Values estimated by a neural network for materials that may not exist:

We ran ML-r2SCAN+rVV10 on phosphorene monolayer on a Bi(01-12) electrode and found that its rigid work of separation is 0.40 J/m^2.
We ran an ML model of a dielectric-dependent hybrid with spin–orbit coupling on the interface of β-(AlxIn1−x)2O3 (x = 0.75) with β-AlInxGa1−xO3 (x = 0.25), strained to β-Al0.75In0.25GaO3 (010) (remark: this method failed a lab check) and found that its VBM of the first layer relative to the second layer is -0.16 eV.
We ran ML-r2SCAN on Fe2ScLu2GdB6O18 (P-1) and found that its estimated band gap Eg is 2.01 eV.
We ran ML-r2SCAN with HSE06 band edges on Au2Ga on BP(110) (remark: this method failed a lab check) and found that its electron barrier height is 1.37 eV.
When BiOCl monolayer on a Ti3C2Cl2 electrode is calculated with ML-r2SCAN+rVV10, the rigid work of separation is 0.21 J/m^2.
We ran ML-r2SCAN+rVV10 with HSE06 band edges on a film of Al(001) on YF3(001) (β-YF3 structure) and found that its electron barrier height is 3.52 eV.
We ran ML-HSE06 on Nb2CoO6 (C2/m) and found that its estimated band gap Eg is 3.65 eV.
When SnIn3CN3 (013) (Pm) is calculated with ML-r2SCAN, the surface energy σ is 1.33 J/m^2.
When SnKIO6 (P312) is calculated with ML-r2SCAN, the conduction-band effective mass is 0.59 m_e.
We ran ML-HSE06 on a learned potential's paths on migration of the O vacancy in NbGaO4 (C2/m) (ion charge: -2, path: the easiest) and found that its E_mig is 0.75 eV.
We ran ML-r2SCAN+D3 on amorphous Ge15Sb85 (remark: a learned potential made the glass) and found that its estimated gap without tail states is 1.05 eV.
When an Ir3N gate on ZrO2 is calculated with ML-r2SCAN (remark: a learned potential made the glass; this method failed a lab check), the effective work function (EWF) is 4.69 eV.
We ran ML-r2SCAN+rVV10 on NH9P2O8 (P21/c) and found that its bulk modulus B is 27.8 GPa.
When Yb substituting for In (YbIn) in ordered In0.5Ga0.5As (I-42d) (in the growth that favours it most) is calculated with ML-r2SCAN+rVV10 with HSE06 band edges (remark: further charges may be stable), the formation energy for EF in the middle of the band gap is 1.81 eV.
When a largely disordered NbY gate on HfO2, with 4.5 O/nm² at the interface is calculated with ML-r2SCAN (remark: a learned potential made the glass), the unrelaxed work of adhesion is 3.83 J/m^2.
We ran ML-r2SCAN+rVV10 with HSE06 band edges on hexagonal WN(10-10) on a monoclinic BiSe2(100) substrate (remark: this method failed a lab check) and found that its electron barrier height is 0.39 eV.
We ran ML-r2SCAN on Re2Ti7Ta7ErF21 (P-4) (remark: 4f levels left out) and found that its estimated band gap Eg is 0.06 eV.
We ran ML-r2SCAN+rVV10 on Ir(001) on LaGaO3(010) (orthorhombic perovskite structure) (remark: this method failed a lab check) and found that its reversible work per unit area to separate the interface into two free surfaces is 2.47 J/m^2.
When a neutral O vacancy (VO) in ZnB2O4 (Fd-3m) (O-rich) is calculated with ML-r2SCAN+U, the defect formation enthalpy ΔHf is 6.28 eV.
When Ba and Si on each other's sites in BaAl2Si2O8 (P4222) (charge: 0) is calculated with ML-r2SCAN, the E_f (close antisite pair) is 6.94 eV.
When Ga3AuCa (Cmcm) is calculated with ML-r2SCAN, the plasma frequency ωp is 5.36 eV.
When InAgBa2Te5 (-111) (P1) (from the bulk band edges) is calculated with ML-r2SCAN+rVV10, the E_vac − E_VBM is 4.81 eV.
When amorphous Sb3Se93Te4 is calculated with ML-r2SCAN+rVV10 (remark: a learned potential made the glass), the mass density (ρ) is 4.34 g/cc.
We ran ML-r2SCAN on AgPd3Mn (P21/m) and found that its modulus of rigidity (G) is 48.6 GPa.